# Estimates from a network trained on simulations for known or invented materials (not simulated directly)

Ca7Cu6Si4Au9 (space group Immm) | ML-DFT (r2SCAN) | estimated band gap E_g 0.00 eV